Within ML-r2SCAN, Sr3MnF8 in I4/mmm, tetragonal is found to have a widest phonon gap of 3 cm-1. MgTa4Ru2Au2 in P4/mmm, tetragonal was studied in ML-r2SCAN, where its widest phonon gap equals 12 cm-1. Within ML-r2SCAN, weberite-type Sm3NbO7 in Cmcm, orthorhombic is found to have a widest phonon gap of 32 cm-1. Within ML-r2SCAN, BaEuEr2S2F6 in Cc, monoclinic is found to have a widest phonon gap of 12 cm-1. C20H12O5W in P-1, triclinic was studied in ML-r2SCAN+rVV10, where its widest phonon gap equals 1341 cm-1. Within ML-r2SCAN, Rh3Ge2 in Pnma, orthorhombic is found to have a widest phonon gap of 0 cm-1. BaSeS2 in P-42_1m, tetragonal was studied in ML-r2SCAN+rVV10, where its widest phonon gap equals 102 cm-1. Within ML-r2SCAN+U, BaNb(PO4)2 in C2/m, monoclinic is found to have a widest phonon gap of 217 cm-1. Na3Bi3SbSe4S6 in I-4m2, tetragonal was studied in ML-r2SCAN+rVV10, where its widest phonon gap equals 20 cm-1. Within ML-r2SCAN+U, Na5Mo2F13 in C2/m, monoclinic is found to have a widest phonon gap of 39 cm-1. Ba2LaSO6 in C2/m was studied in ML-r2SCAN, where its widest phonon gap equals 146 cm-1. Within ML-r2SCAN+rVV10, La3AsS6 in Cmc21 is found to have a widest phonon gap of 20 cm-1.